Machine-learning estimates, not calculations

Compound, Functional, Remark, Result
BaO2(001) with a CdP2(100) overlayer, estimated r2SCAN+rVV10, -, work of interfacial separation 0.51 J m⁻²
P-3m1 Ni2In3(0001) on P6/mmm LaGa2(0001), estimated r2SCAN+rVV10, -, work of interfacial separation 2.65 J m⁻²
SrF2(110) with a V2GaC(0001) overlayer, estimated r2SCAN+rVV10, this method failed a lab check: work of separation, work of interfacial separation 0.53 J m⁻²
IrO2(100) with a DyH2(111) overlayer, estimated r2SCAN+rVV10, -, work of interfacial separation 4.41 J m⁻²
TiAlN2(001) [rock salt (100)] with a ZrGe2(021) overlayer, estimated r2SCAN+rVV10, -, work of interfacial separation 1.74 J m⁻²
Pb(100) with a Co2MnSi(111) overlayer, estimated r2SCAN+rVV10, -, work of interfacial separation 2.44 J m⁻²
MgAl2C2(10-11) with a BaPd(010) overlayer, estimated r2SCAN+rVV10, this method failed a lab check: work of separation, work of interfacial separation 0.81 J m⁻²
Fm-3m Ar(111) on Fm-3m LaN(100), estimated r2SCAN+rVV10, -, work of interfacial separation 0.12 J m⁻²
RuB2(100) with an Au(110) overlayer, estimated r2SCAN+rVV10, -, work of interfacial separation 2.98 J m⁻²
I4/m Nb5Se4(110) on P4/mmm NbRu(101), estimated r2SCAN+rVV10, -, work of interfacial separation 2.33 J m⁻²
MoB(112) (α-MoB structure) covered by Zr(0001), estimated r2SCAN+rVV10, "this method has passed no lab check, and failed one on pairs that react", work of separation (WoS) 4.38 J m⁻²
P21/c Ca3WO6(001) on Fm-3m LiF(100), estimated r2SCAN+rVV10, -, work of interfacial separation 0.73 J m⁻²
CoAsS(010) with an Al(110) overlayer, estimated r2SCAN+rVV10, this method failed a lab check: work of separation, work of interfacial separation 1.56 J m⁻²
CaWO4(001) with a CsAuCl3(001) overlayer, estimated r2SCAN+rVV10, -, work of interfacial separation 0.22 J m⁻²
P63/mmc Hf(10-10) on P4/mmm MnPd(110), estimated r2SCAN+rVV10, -, work of interfacial separation 3.84 J m⁻²
Al-terminated V2AlC(0001) (211 MAX structure) covered by Al(001), estimated r2SCAN+rVV10, "this method has passed no lab check, and failed one on pairs that react", work of separation (WoS) 2.34 J m⁻²
YOF(0001) with a SrHg(111) overlayer, estimated r2SCAN+rVV10, this method failed a lab check: work of separation, work of interfacial separation 0.55 J m⁻²
PdHg(110) with a Fe(100) overlayer, estimated r2SCAN+rVV10, -, work of interfacial separation 2.53 J m⁻²
P4/mcc TaTe4(110) on Fm-3m Ir(110), estimated r2SCAN+rVV10, -, work of interfacial separation 2.25 J m⁻²
cubic ZrO2(111) with a HfB2(0001) overlayer, estimated r2SCAN+rVV10, this method failed a lab check: work of separation, work of interfacial separation 2.37 J m⁻²
Cmc21 MoP2(010) on P63/mmc YSF(0001), estimated r2SCAN+rVV10, this method failed a lab check: work of separation, work of interfacial separation 0.4 J m⁻²
I-42m Cu2ZnSiTe4(110) on P4/nmm BiOF(001), estimated r2SCAN+rVV10, -, work of interfacial separation 0.34 J m⁻²
P42/mnm MoO2(101) on Pm-3m SrTiO3(110), estimated r2SCAN+rVV10, this method failed a lab check: work of separation, work of interfacial separation 1.34 J m⁻²
P-3m1 HfSe2(0001) on R-3c AlF3(10-11), estimated r2SCAN+rVV10, -, work of interfacial separation 0.15 J m⁻²
LuS(100) with a cubic La(100) overlayer, estimated r2SCAN+rVV10, -, work of interfacial separation 1.82 J m⁻²
LaPd3(110) with a ScAl3(110) overlayer, estimated r2SCAN+rVV10, -, work of interfacial separation 3.88 J m⁻²
ZnSiN2(010) with a Ti3SiC2(0001) overlayer, estimated r2SCAN+rVV10, this method failed a lab check: work of separation, work of interfacial separation 3.81 J m⁻²
Fm-3m YH2(110) on Fd-3m LaRh2(100), estimated r2SCAN+rVV10, -, work of interfacial separation 2.65 J m⁻²
MgTi2O5(001) with a Li(111) overlayer, estimated r2SCAN+rVV10, this method failed a lab check: work of separation, work of interfacial separation 1.91 J m⁻²
Im-3m W(110) on Pm-3m CsHgF3(110), estimated r2SCAN+rVV10, this method failed a lab check: work of separation, work of interfacial separation 2.64 J m⁻²
HfC(100) with a CuMnAs(001) overlayer, estimated r2SCAN+rVV10, -, work of interfacial separation 2.52 J m⁻²
TiAl3(001) with an Y3Ge5(010) overlayer, estimated r2SCAN+rVV10, -, work of interfacial separation 2.54 J m⁻²